Machine-learning estimates, not calculations

At the surrogate HSE06 level, a magnesium dopant on a hafnium site next to a phosphorus dopant on a hafnium site in m-hafnium dioxide shows a binding energy (positive if they attract) (Mg_Hf(-2) + P_Hf(-1) → Mg_Hf–P_Hf(-3)) of 0.11 eV.

According to surrogate HSE06, a chlorine dopant on a silicon site next to a phosphorus dopant on a carbon site in 4H-silicon carbide (space group P6_3mc) (remark: shallow levels aren't counted) has a transition level above valence band (+3/+2) of 0.39 eV.

At the ML-predicted HSE06 level, a tin dopant on a gallium site next to a nitrogen interstitial in gallium(III) nitride (remark: shallow levels aren't counted) shows a transition level above valence band (+1/0) of 1.79 eV.

According to ML-HSE06, B on Ga's site next to S on O's site in beta-Ga2O3 (space group C2/m) has a binding energy (positive if they attract) (B_Ga(0) + S_O(+4) → B_Ga–S_O(+4)) of 1.57 eV.